ML-r2SCAN and PBEsol+U gives orthorhombic LaBaO₃ [Cmc2₁] an IIR of the strongest band of 787 km/mol.

ML-DFT-r2SCAN gives Sc4RuRh2 [Amm2] an ε2^inter(1.5 eV) of 23.1.

ML-DFT-r2SCAN predicts that SrCuIrO6 [C2] has an electron DOS mass mde of 8.3 m0.

ML-DFT-r2SCAN predicts that monoclinic silver bismuth sulfide [C2/c] has a clamped-ion polarisability of 17.6 Å³ per formula unit.

ML-r2SCAN+rVV10 predicts that Ca5GeTe4S2 [P-1] (at 300 K) has a 4ph percentage of the scattering rate of heat-carrying modes of 10.2.

ML-r2SCAN+SOC predicts that rhombohedral HfAs₂S₂ [R-3m] has a CB spin-splitting coefficient α of 0.0000 eV Å.

ML-DFT-r2SCAN predicts that tetragonal TiBAsO [P4/nmm] has a bulk modulus B of 87 GPa.

ML-r2SCAN+SOC predicts that monoclinic C₈H₁₃I₂ClO [P2₁] has a spin splitting of the valence band of 15.77 meV.